1. Pd8Al2Sn in Immm: ML-r2SCAN meta-GGA states at the Fermi level 0.323 per eV per atom
2. GaScS3 in Pnma, temp. 300 K: ML-r2SCAN meta-GGA lattice thermal diffusivity 5.4 mm²/s
3. Y3Sc3Ti5Ga5 in Cmcm: ML-r2SCAN meta-GGA interband ε2 (5 eV) 6.98
4. GeSeS in P21/c: ML-r2SCAN+rVV10 density 3.92 g/cm³
5. Sc3Zr3PN8 in R-3m: ML-r2SCAN meta-GGA interband ε2 (5 eV) 6.87
6. EuMgNpO6 in P312: ML-r2SCAN+U shifted to the HSE06 gap refractive index at long wavelengths 2.19
7. chromium monocarbide (CrC) in I41md: ML-r2SCAN meta-GGA interband ε2 (0.75 eV) 27.2
8. Sr3In2P4 in C2/c, (110) surface, from the bulk band edges: ML-r2SCAN+rVV10 electron affinity 2.05 eV
9. Y2InSn in P21/m: ML-r2SCAN meta-GGA longitudinal sound speed 4.37 km/s
10. yttrium sesquisulfide (Y2S3) in Pnma, Y vacancy, growth conditions giving the lowest defect formation energy: ML-r2SCAN+rVV10 with HSE06 band edges (remark: further charges may be stable) formation energy with Fermi level at valence band top (charge +2) 1.85 eV
11. Ba2AcZrMg6 in C2/m: ML-r2SCAN+U Young's modulus 34.3 GPa
12. CeMnFe4 in F-43m: ML-r2SCAN meta-GGA plasmonic quality −ε1/ε2 at 633 nm 0.11